Crystal	Symmetry	Functional	Modulus of rigidity (G) [GPa]
Ta2Si	Pnma	ML-LDA	125
NiRu3P4	Pm	ML-r²SCAN	100
ordered Ba0.5Ca0.5ZnC	P-3m1	ML-r²SCAN	36.4
V3Ga8Pt4O24	C2/m	ML-r²SCAN	82
Ba3Li2Ti6Ga3Te18	Cm	ML-r2SCAN+rVV10	18.5
KYO2	Pbca	ML-r²SCAN	38.3
V2WCr	F-43m	ML-r²SCAN	61
CaScAuZn	P4mm	ML-r²SCAN	32.1
Mg2Hg2Se3I2	P-4m2	ML-r2SCAN+rVV10	9.7
La3Y2Si5	P63/mmc	ML-r²SCAN	51
Y4AuC2In	P-6m2	ML-r²SCAN	41.4
C14H26N2O8	C2	ML-r2SCAN+rVV10	7.8
ordered CaTe0.2Se0.8	I-4m2	ML-r2SCAN+rVV10	13.9
Mg2GeS4	I-42m	ML-r2SCAN+rVV10	15.1
Ca4LaRu2ICl	I4/mcm	ML-r2SCAN+D4	20.8
Cr5Pt	Cmmm	ML-r²SCAN	97
Sc2Ta2NbAl4Bi3	P1	ML-r²SCAN	54
Y2V2SbSi	P4mm	ML-r²SCAN	54
La3Mg4Ir4	Immm	ML-r²SCAN	29.7
MgCrRh2	Cmmm	ML-r²SCAN	80
CsNbWO6	Imma	ML-r2SCAN+rVV10	86
ScAlFeSb2Te5	Cm	ML-r2SCAN+rVV10	24.3
Li3CeBi2S6	C2/m	ML-r²SCAN	26.9
Hf3TaVO11	P2_1/m	ML-r2SCAN+rVV10	75